formula  method  remark  result
single-layer MoTe2 channel with an a-Dy0.6Si0.4O1.7 dielectric  ML-r²SCAN with hybrid band edges  a learned potential made the glass; this method failed a lab check; 4f levels left out  conduction band offset (Dy0.6Si0.4O1.7 minus MoTe2) 2.48 eV
amorphous Si0.6Er0.4O1.8 on Si  ML-r²SCAN with hybrid band edges  a learned potential made the glass; this method failed a lab check; 4f levels left out  conduction band offset (Si0.6Er0.4O1.8 minus Si) 2.20 eV
amorphous Ta0.6Sm0.4O2.1 on 4H-SiC  ML-r²SCAN with hybrid band edges  a learned potential made the glass; this method failed a lab check; 4f levels left out  conduction band offset (Ta0.6Sm0.4O2.1 minus 4H-SiC) 0.31 eV
GaN channel with an a-Al0.5Mg0.5O1.5Ga0.17 dielectric  ML-r²SCAN with hybrid band edges  a learned potential made the glass; this method failed a lab check  conduction band offset (Al0.5Mg0.5O1.5Ga0.17 minus GaN) 1.53 eV
single-layer MoTe2 channel with an a-Zr0.9Al0.1O2 dielectric  ML-r²SCAN with hybrid band edges  a learned potential made the glass; this method failed a lab check  conduction band offset (Zr0.9Al0.1O2 minus MoTe2) 1.33 eV
Ge channel with an a-Zr0.7Hf0.3O2 dielectric  ML-r²SCAN with hybrid band edges  a learned potential made the glass; this method failed a lab check  conduction band offset (Zr0.7Hf0.3O2 minus Ge) 2.25 eV
Ga2AsSb channel with an a-Tb0.9Nd0.1O1.5 dielectric  ML-r²SCAN with hybrid band edges  a learned potential made the glass; this method failed a lab check; 4f levels left out  conduction band offset (Tb0.9Nd0.1O1.5 minus Ga2AsSb) 2.14 eV
amorphous Sm0.9Al0.1O1.5 on 4H-SiC  ML-r²SCAN with hybrid band edges  a learned potential made the glass; this method failed a lab check; 4f levels left out  conduction band offset (Sm0.9Al0.1O1.5 minus 4H-SiC) -0.08 eV
amorphous Al0.8Si0.2O1.37N0.15 on Si3Ge  ML-r²SCAN with hybrid band edges  a learned potential made the glass; this method failed a lab check  conduction band offset (Al0.8Si0.2O1.37N0.15 minus Si3Ge) 1.94 eV
GaN channel with an a-La0.9Lu0.1O0.91N0.39 dielectric  ML-r²SCAN with hybrid band edges  a learned potential made the glass; this method failed a lab check  conduction band offset (La0.9Lu0.1O0.91N0.39 minus GaN) 0.54 eV
single-layer WSe2 channel with an a-Sc0.9La0.1O0.91N0.39 dielectric  ML-r²SCAN with hybrid band edges  a learned potential made the glass; this method failed a lab check  conduction band offset (Sc0.9La0.1O0.91N0.39 minus WSe2) 2.01 eV
4H-SiC channel with an a-Gd0.8Al0.2O1.5 dielectric  ML-r²SCAN with hybrid band edges  a learned potential made the glass; this method failed a lab check  conduction band offset (Gd0.8Al0.2O1.5 minus 4H-SiC) 0.24 eV